Neural-network predictions for possibly hypothetical materials (not calculations).

Crystal, Space group, System, Functional, Remark, Result
amorphous Sb39Sc30La31 oxide, -, -, ML-DFT (r2SCAN), a learned potential made the glass, formation energy -2.87 eV atom⁻¹
AlSb₀.₅P₀.₅/ZnSe₀.₆₈₇₅S₀.₃₁₂₅ interface on Zn₀.₄₃₇₅Mg₀.₅₆₂₅S₀.₆₈₇₅Te₀.₃₁₂₅(110), -, -, ML-HSE06+SOC, this method failed a lab check, Ec(ZnS₀.₃₁₂₅Se₀.₆₈₇₅) - Ec(AlP₀.₅Sb₀.₅) -0.24 eV
orthorhombic ThS₂(011) on top of tetragonal TeO₂(110), -, -, ML-r2SCAN+rVV10 with HSE06 band edges, -, Ev(ThS₂) - Ev(TeO₂) 1.12 eV
Fe(110) on CaF2(111) (fluorite structure), -, -, ML-r2SCAN+rVV10 with HSE06 band edges, -, electron barrier height 3.43 eV
non-crystalline silicon aluminum zirconium oxide (Si₀.₆₄Al₀.₂₆Zr₀.₁O₁.₈₇), -, -, ML-r2SCAN+rVV10, a learned potential made the glass, formation energy -3.06 eV atom⁻¹
monoclinic Mg₂BN₂F, Cc, -, ML-DFT (r2SCAN), -, static εr 6.9
"non-crystalline H-Ba (49 at.% Ba, balance H, 2.048 g/cm3)", -, -, ML-r2SCAN+rVV10, a learned potential made the glass, Young's modulus E 33.6 GPa
hexagonal TaB₂(0001)/hexagonal Al₅C₃N(0001) interface, -, -, ML-r2SCAN+rVV10 with HSE06 band edges, this method failed a lab check, electron barrier height 0.45 eV
non-crystalline aluminum silicon yttrium oxide (Al₀.₅₇Si₀.₂₉Y₀.₁₄O₁.₆₄₅), -, -, ML-r2SCAN with HSE06's shift, a learned potential made the glass; this method failed a lab check, predicted Tauc gap 6.21 eV
TaCo4Rh, F-43m, -, ML-DFT (r2SCAN), -, E_form -0.16 eV atom⁻¹
Pm2Ta3Ti9Zn6Se6, P63/mmc, (10-10) surface, ML-RPBE, -, RPBE-calculated hydrogen adsorption energy ΔE_H* -0.95 eV
Ti₂CCl₂/single-layer h-BN junction, -, -, ML-r2SCAN+rVV10, -, unrelaxed interfacial cleavage energy 0.26 J/m2
"non-crystalline S-Ge-Se-Sb (31 at.% Ge, 12 at.% Se and 9 at.% Sb, balance S)", -, -, ML-r2SCAN+rVV10, a learned potential made the glass, density 3.58 g/cc
CoAs, Pbca, "neutral As vacancy, As-rich", ML-DFT (r2SCAN), -, formation enthalpy 1.90 eV
Nb(110)/single-layer SnSe junction, -, -, ML-r2SCAN+rVV10, -, unrelaxed interfacial cleavage energy 4.10 J/m2
rhombohedral CoNbO₃, R3̄, -, ML-r2SCANh, -, ε_inf 7.25
orthorhombic Y₂ZnSe₄, Cmcm, -, ML-r2SCAN+rVV10, -, predicted band gap 1.63 eV
monoclinic Ba₃Zr₂S₇, C2/m, -, ML-r2SCAN+rVV10 and PBEsol+U, -, static εr 49.6
non-crystalline zirconium lithium boron oxide (Zr₀.₅₃Li₀.₃₅B₀.₁₂O₁.₄₁₅), -, -, ML-r2SCAN+rVV10, a learned potential made the glass, density 4.41 g/cc
orthorhombic KTa₂In₂O₄, Pmm2, (100) surface, ML-DFT (r2SCAN), -, surface energy γ 0.41 J/m2
orthorhombic Ba₂(BO₃)F, Pbca, (210) surface, ML-DFT (r2SCAN), -, ionization potential 4.47 eV
orthorhombic SrScTe₄, Pmma, -, ML-hybrid DFT (HSE06), -, predicted band gap 0.00 eV
Sr2Ca2Ti3In, I-43m, -, ML-DFT (r2SCAN), -, unscreened plasma frequency 1.42 eV
GaAlO3, C2/m, Cl on O's site, ML-hybrid DFT (HSE06), further charges may be stable, charge-state transition level (0/+) referenced to the VBM 4.97 eV
tetragonal ZnIn₂HfN₄, I4̄2m, point defect V_N, ML-r2SCAN with HSE06 band edges, further charges may be stable, charge-state transition level (0/+) referenced to the VBM 1.89 eV
cubic Y₂(CO₃)₃, I2₁3, point defect Hᵢ, ML-hybrid DFT (HSE06), further charges may be stable, charge-state transition level (0/+) referenced to the VBM 4.54 eV
orthorhombic LaRh(010)/cubic Si(100) interface, -, -, ML-r2SCAN+rVV10, this method failed a lab check, interfacial work of separation 2.48 J/m2
monoclinic MgMnSe₃, C2/m, (110) surface, ML-DFT (r2SCAN), -, surface energy γ 0.33 J/m2
"non-crystalline Se-Sb-Si (25 at.% Sb and 11 at.% Si, balance Se)", -, -, ML-r2SCAN+rVV10, a learned potential made the glass, density 4.58 g/cc
C29H29NO8S2, P1, -, ML-r2SCAN+rVV10, -, effective mass of electrons 11.7 m₀
hexagonal PbSnO₃, P6₃mc, "oxygen vacancy hopping, ion charge: -2, path: the easiest", ML-r2SCAN+U on a learned potential's paths, -, migration barrier 0.67 eV
ZnCuGe3N5, Cmm2, -, ML-DFT (r2SCAN), -, E_form -0.11 eV atom⁻¹